Estimates, from a fitted model

Columns: ML-estimated bandgap [electron volts]; ML-estimated Debye temperature θ_D [kelvin]; ML-estimated volume per atom [Å³]; ML-estimated thermal conductivity [W/(cm K)]; ML-estimated incompressibility [GPa]
Co₁.₉₅Cu₀.₀₅O₃ | 1.38, 560, 9.2, 0.11, 210
Ce₂NBr₀.₁₈Cl₂.₈₂ | 3.26, 255, 24, 0.015, 54
LuNbO₆Sr₂ | 3.91, 437, 13.7, 0.026, 150
Zn0.94Mn0.06Ga2Se4 | 2.42, 255, 24, 0.034, 47
Ag₂S₃SmTl | 1.73, 188, 23, 0.0048, 48
RbLu7S2.75Te8.25 | 1.31, 176, 31, 0.011, 41
Na2TlGaTe2O9 | 3.33, 345, 13.6, 0.016, 73
Br₂Pd₀.₀₄Te₀.₉₆ | 1.63, 120, 34, 0.008, 12
Cu2Sn5SbO4F15 | 2.56, 289, 14.1, 0.012, 50
Au₂F₂O₃Pd | 1.31, 235, 13.5, 0.056, 77
Al₂O₅Sr₂ | 5.99, 499, 13.3, 0.030, 130
Sb₀.₄₁Bi₀.₅₉SeI | 1.38, 131, 32, 0.0061, 23
Sr₀.₁Pb₁.₉O | 0.93, 139, 23, 0.050, 44
Tl₂Se₀.₉₅O₀.₀₅ | 0.54, 99.7, 30, 0.0050, 18
Na₃Mn₀.₉Zn₀.₁F₆ | 3.00, 392, 12.5, 0.020, 49
CuO₁₀Tl₆W₂ | 2.21, 167, 18.2, 0.010, 37